Surrogate-model predictions

- antiferrodistortive strontium titanium oxide, Ni$_{\mathrm{i}}$–Be$_{\mathrm{Ti}}$ complex: surrogate HSE06 hybrid DFT E$_{bind}$ for (Be$_{\mathrm{Ti}}$–Ni$_{\mathrm{i}}$)$^{2-}$ from Be$_{\mathrm{Ti}}^{2-}$ + Ni$_{\mathrm{i}}^{0}$ (isolated defects minus complex) 0.64 eV
- diamond cubic silicon, Fe$_{\mathrm{i}}$–Cl$_{\mathrm{i}}$ complex: ML-estimated HSE06 hybrid DFT E$_{bind}$ for E$_F$ at the CBM (isolated defects minus complex) 0.7 eV
- α-gallium(III) nitride, Y$_{\mathrm{Ga}}$–Cd$_{\mathrm{Ga}}$ complex: ML-HSE06 hybrid DFT E$_{bind}$ for E$_F$ at midgap (isolated defects minus complex) 0.01 eV
- zinc blende gallium(III) phosphide, Y$_{\mathrm{Ga}}$–O$_{\mathrm{P}}$ complex: ML-HSE06 hybrid DFT E$_{bind}$ for (O$_{\mathrm{P}}$–Y$_{\mathrm{Ga}}$)$^{1+}$ from O$_{\mathrm{P}}^{1+}$ + Y$_{\mathrm{Ga}}^{0}$ (isolated defects minus complex) 0.97 eV
- zinc-blende CdTe [F-43m], Ge on Cd's site next to interstitial C: ML-HSE06 hybrid DFT E$_{bind}$ for neutral defects (isolated defects minus complex) 0.82 eV
- B4 zinc(II) oxide, Te$_{\mathrm{O}}$–Li$_{\mathrm{Zn}}$ complex: ML-predicted HSE06 hybrid DFT E$_{bind}$ for (Li$_{\mathrm{Zn}}$–Te$_{\mathrm{O}}$)$^{0}$ from Li$_{\mathrm{Zn}}^{1-}$ + Te$_{\mathrm{O}}^{1+}$ (isolated defects minus complex) 1.38 eV
- monoclinic hafnium dioxide [P2$_1$/c], Va$_{\mathrm{O}}$–P$_{\mathrm{Hf}}$ complex: surrogate HSE06 hybrid DFT E$_{bind}$ for (P$_{\mathrm{Hf}}$–Va$_{\mathrm{O}}$)$^{3+}$ from P$_{\mathrm{Hf}}^{1+}$ + Va$_{\mathrm{O}}^{2+}$ (isolated defects minus complex) 0.63 eV
- cubic diamond (carbon), Be$_{\mathrm{i}}$–Sc$_{\mathrm{C}}$ complex: ML-estimated HSE06 hybrid DFT E$_{bind}$ for (Sc$_{\mathrm{C}}$–Be$_{\mathrm{i}}$)$^{1-}$ from Sc$_{\mathrm{C}}^{1-}$ + Be$_{\mathrm{i}}^{0}$ (isolated defects minus complex) 0.85 eV
- β-gallia [C2/m], H$_{\mathrm{i}}$–Mo$_{\mathrm{Ga}}$ complex: surrogate HSE06 hybrid DFT E$_{bind}$ for neutral defects (isolated defects minus complex) 0.1 eV
- α-germanium, Li$_{\mathrm{i}}$–As$_{\mathrm{Ge}}$ complex: estimated HSE06 hybrid DFT E$_{bind}$ for (As$_{\mathrm{Ge}}$–Li$_{\mathrm{i}}$)$^{2+}$ from As$_{\mathrm{Ge}}^{1+}$ + Li$_{\mathrm{i}}^{1+}$ (isolated defects minus complex) -0.33 eV
- zinc blende Si$_{0.5}$Ge$_{0.5}$, Se$_{\mathrm{Ge}}$–In$_{\mathrm{Ge}}$ complex, alloy in an ordered configuration: estimated HSE06 hybrid DFT E$_{bind}$ for (In$_{\mathrm{Ge}}$–Se$_{\mathrm{Ge}}$)$^{1-}$ from In$_{\mathrm{Ge}}^{1-}$ + Se$_{\mathrm{Ge}}^{0}$ (isolated defects minus complex) 0.28 eV
- bixbyite indium sesquioxide, B$_{\mathrm{In}}$–Al$_{\mathrm{In}}$ complex: ML-predicted HSE06 hybrid DFT E$_{bind}$ for (Al$_{\mathrm{In}}$–B$_{\mathrm{In}}$)$^{0}$ from Al$_{\mathrm{In}}^{0}$ + B$_{\mathrm{In}}^{0}$ (isolated defects minus complex) 0.02 eV
- rhombohedral lanthanum aluminum oxide [R-3c], Sb$_{\mathrm{Al}}$–C$_{\mathrm{La}}$ complex: ML-estimated HSE06 hybrid DFT E$_{bind}$ for (C$_{\mathrm{La}}$–Sb$_{\mathrm{Al}}$)$^{1+}$ from C$_{\mathrm{La}}^{1-}$ + Sb$_{\mathrm{Al}}^{2+}$ (isolated defects minus complex) 1.32 eV
- rock salt magnesia, Na$_{\mathrm{i}}$–Zr$_{\mathrm{Mg}}$ complex: ML-HSE06 hybrid DFT E$_{bind}$ for neutral defects (isolated defects minus complex) 0.53 eV
- anatase titania, Li$_{\mathrm{i}}$–Fe$_{\mathrm{i}}$ complex: ML-predicted HSE06 hybrid DFT E$_{bind}$ for (Fe$_{\mathrm{i}}$–Li$_{\mathrm{i}}$)$^{4+}$ from Fe$_{\mathrm{i}}^{3+}$ + Li$_{\mathrm{i}}^{1+}$ (isolated defects minus complex) -0.21 eV
- fluorite calcium fluoride, C$_{\mathrm{i}}$–I$_{\mathrm{F}}$ complex: surrogate HSE06 hybrid DFT E$_{bind}$ for (I$_{\mathrm{F}}$–C$_{\mathrm{i}}$)$^{4+}$ from I$_{\mathrm{F}}^{0}$ + C$_{\mathrm{i}}^{4+}$ (isolated defects minus complex) 1.44 eV
- hexagonal lanthanum(III) oxide [P-3m1], Mn$_{\mathrm{i}}$–Li$_{\mathrm{La}}$ complex: estimated HSE06 hybrid DFT E$_{bind}$ for (Li$_{\mathrm{La}}$–Mn$_{\mathrm{i}}$)$^{3-}$ from Li$_{\mathrm{La}}^{2-}$ + Mn$_{\mathrm{i}}^{1-}$ (isolated defects minus complex) 0.27 eV
- theta-aluminium oxide, C$_{\mathrm{i}}$–Cd$_{\mathrm{Al}}$ complex: estimated HSE06 hybrid DFT E$_{bind}$ for E$_F$ at the CBM (isolated defects minus complex) -0.62 eV
- 2H-WS2 [P63/mmc], Cd on W's site next to interstitial K: ML-HSE06 hybrid DFT E$_{bind}$ for (Cd$_{\mathrm{W}}$–K$_{\mathrm{i}}$)$^{1-}$ from Cd$_{\mathrm{W}}^{2-}$ + K$_{\mathrm{i}}^{1+}$ (isolated defects minus complex) 1.09 eV
- alpha-quartz SiO2 [P3221], interstitial Cu next to interstitial Cu: ML-predicted HSE06 hybrid DFT E$_{bind}$ for (Cu$_{\mathrm{i}}$–Cu$_{\mathrm{i}}$)$^{0}$ from Cu$_{\mathrm{i}}^{1-}$ + Cu$_{\mathrm{i}}^{1+}$ (isolated defects minus complex) 2.58 eV
- cubic scandium(III) oxide [Ia-3], Sn$_{\mathrm{Sc}}$–Al$_{\mathrm{Sc}}$ complex: ML-HSE06 hybrid DFT E$_{bind}$ for neutral defects (isolated defects minus complex) 0.12 eV
- zinc blende silicon carbide, Na$_{\mathrm{i}}$–F$_{\mathrm{Si}}$ complex: ML-predicted HSE06 hybrid DFT E$_{bind}$ for (F$_{\mathrm{Si}}$–Na$_{\mathrm{i}}$)$^{2+}$ from F$_{\mathrm{Si}}^{1+}$ + Na$_{\mathrm{i}}^{1+}$ (isolated defects minus complex) 0.56 eV
- wurtzite AlN [P63mc], Hf on Al's site next to W on Al's site: estimated HSE06 hybrid DFT E$_{bind}$ for (Hf$_{\mathrm{Al}}$–W$_{\mathrm{Al}}$)$^{2+}$ from Hf$_{\mathrm{Al}}^{1+}$ + W$_{\mathrm{Al}}^{1+}$ (isolated defects minus complex) -0.25 eV
- h-boron nitride, Mg$_{\mathrm{B}}$–As$_{\mathrm{N}}$ complex: surrogate HSE06 hybrid DFT E$_{bind}$ for (As$_{\mathrm{N}}$–Mg$_{\mathrm{B}}$)$^{0}$ from As$_{\mathrm{N}}^{0}$ + Mg$_{\mathrm{B}}^{0}$ (isolated defects minus complex) 1.8 eV